This document contains no calculations or measurements, only machine-learned estimates of what each named method would give. Some random noise has been added.

Note on the Zn-on-Si substitution in the interfacial region of Re/Si(111) (remark: an idealized interface): minimum segregation energy (interface minus semiconductor interior, at the most favourable site) with ML-r2SCAN is about -1.8 eV.
The interfacial segregation energy (energy at the preferred interface site, taking the semiconductor interior as zero) that ML-r2SCAN assigns to the Hf interstitial at the interface that SiGe(001) forms with Ru (hcp) (remark: an idealized interface) is -4.0 eV.
Q: What is the ML-r2SCAN segregation energy (final minus initial energy as the dopant leaves the semiconductor interior for the best interface site) for one Ag atom in an interstitial position at the plane of contact between NbGe2 (CrSi2 type) and Si(110) (remark: an idealized interface)? A: -2.4 eV.
In this work, the best-site segregation energy (interface minus semiconductor interior) for the ZrGe2/Ge(110) heterointerface hosting S at a site normally held by Ge (remark: an idealized interface) at the ML-r2SCAN level is -2.8 eV.
For S substituting for Si at the plane of contact between amorphous La0.9Ga0.1O1.5 and SiGe(001) (remark: an idealized interface; a learned potential made the glass), we find the ML-r2SCAN minimum segregation energy (interface minus semiconductor interior, at the most favourable site) to be -2.0 eV.
Here the solute segregation energy (energy with the dopant at its preferred interface site less that with it in the semiconductor) for a substitutional N atom at the interface of Si(001) with an overlayer of Eu (remark: an idealized interface) is given by ML-r2SCAN as -3.3 eV.
Applied to interstitial Ag sitting between the Nb3In film and the Si(111) surface (remark: an idealized interface), ML-r2SCAN gives the segregation energy as about -2.0 eV.
Turning to Zn at a site normally held by Si sitting between the Au2Ga film and the Si(001) surface (remark: an idealized interface), the ML-r2SCAN dopant segregation energy amounts to about -1.8 eV.
The ML-r2SCAN data give the bulk-to-interface transfer energy (dopant energy at the best interface site minus that in the semiconductor) for Ti at an interstitial site where NbPt2 meets SiGe(110) (remark: an idealized interface) as -2.4 eV.
For the segregation energy (minimum dopant energy over interface sites minus its energy within the semiconductor) for the Mg_Ge substitutional defect at the Zr3Au/Ge(001) interface (remark: an idealized interface), the ML-r2SCAN value is about -2.1 eV.
We report the ML-r2SCAN interfacial segregation energy for one B atom in place of a host Si atom at the interface that SiGe(001) forms with Yb3Si5 (AlB2 type with ordered vacancies) (remark: an idealized interface) as -1.2 eV.
Evaluating the segregation energy per atom (most stable interface position minus a position inside the semiconductor) for S on a host lattice site located at the Ge(110)/Nb3Ge boundary (remark: an idealized interface) with ML-r2SCAN gives -3.7 eV.
What does ML-r2SCAN give for the interface segregation energy of O at an interstitial site at an interface site in the Hf2Si (CuAl2 type)/Ge(001) stack (remark: an idealized interface)? -2.5 eV.
Property: segregation energy (best interface site versus semiconductor bulk, negative values favour pile-up); system: a single Ta interstitial at the interface that Si(001) forms with Hf4CuSi4 (remark: an idealized interface); ML-r2SCAN value: -2.8 eV.
